Estimated by a model fitted to DFT

film of HfC(100) on FeNi(101); estimated r2SCAN+rVV10; ideal work of separation: 3.05 J m⁻²
film of VB(010) on Y2C(0001); estimated r2SCAN+rVV10; ideal work of separation: 3.36 J m⁻²
film of ScSe(100) on BaO(100); estimated r2SCAN+rVV10 (remark: this method failed a lab check: work of separation); ideal work of separation: 1.14 J m⁻²
film of BiAlO3(11-20) on RbIO3(11-20); estimated r2SCAN+rVV10; ideal work of separation: 0.88 J m⁻²